Machine-learning estimates, not calculations

β-Si₃N₄ (P6₃/m, hexagonal), (Nb_{Si} + V_{Si}) complex / surrogate HSE06 hybrid DFT / association energy for Nb_{Si}[+] + V_{Si}[2-] -> (Nb_{Si}-V_{Si})[-] (isolated defects minus complex): 2.5 eV
wurtzite ZnO (P6₃mc, hexagonal), (Mo_{Zn} + Crᵢ) complex / surrogate HSE06 hybrid DFT / association energy for neutral pair from neutral constituents (isolated defects minus complex): 0.71 eV
4H-SiC, (Mn_{Si} + Niᵢ) complex / ML-predicted HSE06 hybrid DFT (remark: shallow levels aren't counted) / donor ionization energy (+/0): 2.02 eV
monoclinic ZrO2 (P21/c), As on O's site next to interstitial Mn / ML-HSE06 hybrid DFT (remark: shallow levels aren't counted) / (6+/4+) charge transition level above the VBM: 1.59 eV
zinc blende ZnSe, Ru interstitial migration, q = 0 / ML-r2SCAN meta-GGA / migration barrier: 0.94 eV
NiSi (Pnma), P migration by the vacancy mechanism, orthorhombic, on Ni's site, paired with a vacancy of Ni / ML-estimated r2SCAN meta-GGA / migration barrier: 2.1 eV
molybdenite (MoS₂) (P6₃/mmc, hexagonal), (Mn_{Mo} + Y_{Mo}) complex / ML-predicted HSE06 hybrid DFT / association energy for Fermi energy at mid-gap (isolated defects minus complex): 0.61 eV
quartz (SiO₂) (P3₂21, trigonal), (Ag_{Si} + Hf_{Si}) complex / estimated HSE06 hybrid DFT (remark: shallow levels aren't counted) / (2-/3-) charge transition level above the VBM: 4.45 eV
sinoite (Si₂N₂O), (Kᵢ + Oᵢ) complex / ML-estimated HSE06 hybrid DFT / association energy for Kᵢ[+] + Oᵢ[2-] -> (Kᵢ-Oᵢ)[-] (isolated defects minus complex): 2.39 eV
zinc blende Si₀.₅Ge₀.₅, (S_{Ge} + Coᵢ) complex, an ordered alloy / ML-HSE06 hybrid DFT / association energy for Fermi energy at the conduction band edge (isolated defects minus complex): 0.84 eV
monoclinic HfO₂, (C_{Hf} + Lu_{Hf}) complex / ML-HSE06 hybrid DFT / association energy for C_{Hf}[+] + Lu_{Hf}[-] -> (C_{Hf}-Lu_{Hf})[0] (isolated defects minus complex): 0.78 eV
zinc blende ZnTe, Ge interstitial migration, q = 0 / surrogate r2SCAN meta-GGA / migration barrier: 0.52 eV